Machine-learning estimates, not calculations

monoclinic ZrO2, interstitial N atom immediately neighbouring a single O vacancy | ML-estimated HSE06 (remark: shallow levels aren't counted) | +1/0 ionization level above the VBM: 2.94 eV